Estimates from a network trained on simulations.

Y<sub>5</sub>Co<sub>2</sub>Ir (110) surface (space group I4/mcm) | an ML model of the study of adsorption in HSE06 (starting from r2SCAN's structures) | HSE06-calculated oxygen adsorption energy ΔE_O: -2.92 eV
Hf<sub>6</sub>TaNbNO (space group P3m1) | ML-r2SCAN meta-GGA | electrical resistivity at 300 K: 79 μΩ cm
Ba<sub>3</sub>InUIrO<sub>9</sub> (space group P6<sub>3</sub>mc) | ML-r2SCAN meta-GGA | hole mass: 6.3 m_0
Sc<sub>3</sub>SbAsS<sub>2</sub> (space group C2) | ML-r2SCAN meta-GGA | ω<sub>p</sub>: 2.77 eV
La0.5Y0.5ScO3/Ca0.5Pb0.5Sn0.5Ti0.5O3 on CaHfO3(001) | an ML model of a dielectric-dependent hybrid + spin-orbit coupling (remark: this method failed a lab check) | E<sub>c</sub>(Ca<sub>0.5</sub>Pb<sub>0.5</sub>Sn<sub>0.5</sub>Ti<sub>0.5</sub>O<sub>3</sub>) - E<sub>c</sub>(La<sub>0.5</sub>Y<sub>0.5</sub>ScO<sub>3</sub>): -1.92 eV
Be dissolved in Pt at 550 K | ML-r2SCAN meta-GGA | ΔG<sub>seg</sub> (bulk → GB): -0.40 eV
Rb2Te (space group P-3m1) | ML-HSE06 hybrid DFT | high-frequency dielectric constant: 3.43
Pr<sub>3</sub>Cr<sub>3</sub>Fe<sub>11</sub>Rh<sub>4</sub> (space group P-1) | ML-r2SCAN meta-GGA | electrical resistivity at 300 K: 78 μΩ cm